* Ga₂Sc (space group P6/mmm): ML-DFT-r2SCAN intrinsic resistivity at 300 K 24.3 μΩ-cm
* BP(001)/TaRh₃ interface: ML-DFT-r2SCAN energy per unit interface area 1.33 J/m²
* CdHgTe₂ (space group P3m1), Li dopant on a Cd site (Li_{Cd}): ML-r2SCAN+rVV10 with HSE06 band edges (remark: further charges may be stable) charge-state transition level (0/-1) referenced to the VBM 0.03 eV
* CuAl2Cr3Se8 (space group P1): ML-r2SCAN and r2SCAN+rVV10 static k value 13.0
* IrTe₂/ML BiOBr junction: ML-r2SCAN+rVV10 with HSE06 band edges (remark: this method failed a lab check) electron injection barrier 0.17 eV
* amorphous Ge₂₇Te₅₇Se₁₆ (at.%): ML-r2SCAN+rVV10 (remark: a learned potential made the glass) ΔE_f 0.01 eV/atom
* P63/mmc Ru(10-11) on I4/mmm Ba4As2O(001): ML-r2SCAN+rVV10 with HSE06 band edges (remark: this method failed a lab check) electron injection barrier -0.11 eV
* BAs(001)/YIr interface: ML-r2SCAN with HSE06 band edges (remark: this method failed a lab check) electron injection barrier 1.11 eV
* BiCl₉FeMnTl (space group P1̄): ML-r2SCAN+U+rVV10 hole effective mass m_p* 10.4 m_0
* film of RuAl(110) on Ti-terminated Ti₅Si₃(101̄1) (Mn5Si3 structure): ML-r2SCAN+rVV10 (remark: this method failed a lab check) work of interfacial separation per unit area 4.04 J/m²
* GaGeLa(0 2 1) (space group Cmcm): ML-DFT-r2SCAN WF 3.39 eV
* Tl4Sb6TeSe2S8 (space group P1), (010) surface, from the bulk band edges: ML-r2SCAN+rVV10 E_vac − E_VBM 5.09 eV
* MgO₄V₂ (space group P1), 300 K: ML-r2SCAN+U lattice thermal conductivity κ_l in the absence of isotopic disorder 19.3 W/(m K)
* CuGe₆Mg₁₈Rh₆Y₂(1 1 1) (space group Im3̄m): ML-RPBE HCOO adsorption energy (RPBE) -2.82 eV
* AuCaInMg (space group C2/m): ML-DFT-r2SCAN free-carrier plasma frequency 4.35 eV
* H₂N₄NiZr₂ (space group Pnnm), 300 K: ML-DFT-r2SCAN lattice thermal conductivity κ_l in the absence of isotopic disorder 8.1 W/(m K)